crystal  method  remark  electron barrier [eV]
AlAs (001) covered by ZrCu5  ML-r2SCAN with HSE06 band edges  this method failed a lab check  0.72
YRh2 on AlN(0001)  ML-r2SCAN with HSE06 band edges  this method failed a lab check  3.09
Ge (100) covered by Cu  ML-r2SCAN with HSE06 band edges  this method failed a lab check  0.55
N-terminated diamond (111) covered by CoAl  ML-r2SCAN with HSE06 band edges  this method failed a lab check  1.27
AlGaN2 (000-1) covered by RhAs  ML-r2SCAN with HSE06 band edges  this method failed a lab check  2.39
ZnO (000-1) covered by Sc3RuC4  ML-r2SCAN with HSE06 band edges  this method failed a lab check  -0.10
InGaP2 (001) covered by HfGa3  ML-r2SCAN with HSE06 band edges  this method failed a lab check  0.76
F-terminated diamond (111) covered by HfMo2  ML-r2SCAN with HSE06 band edges  this method failed a lab check  0.68
β-Ga2O3 (010) covered by LaPd5  ML-r2SCAN with HSE06 band edges  this method failed a lab check  0.56
Ge (110) covered by Ti2AlC  ML-r2SCAN with HSE06 band edges  this method failed a lab check  0.42
GaN (000-1) covered by PtSb  ML-r2SCAN with HSE06 band edges  this method failed a lab check  1.81
Si (110) covered by CrSi, with Sb segregated at the interface  ML-r2SCAN with HSE06 band edges  this method failed a lab check  0.31